Calculated results with some random noise added

[approximate HSE06] GaP (F-43m), N_i^-1, zinc-blende: activation energy for migration (in all three dimensions) = 2.18 eV